# Estimates from a network trained on simulations for real and hypothetical materials

non-crystalline 33.3Al₂O₃–66.7TeO₂ (mol%) by ML-r2SCAN (remark: a learned potential made the glass) -> formation energy -2.21 eV/atom